Machine-learning estimates, not calculations

Within ML-estimated HSE06, Mo at a site normally held by Zn as a nearest neighbour of a single Sn atom replacing Zn in wurtzite ZnO (remark: shallow levels aren't counted) is found to have a E(+2/+1) − E_VBM of 2.16 eV.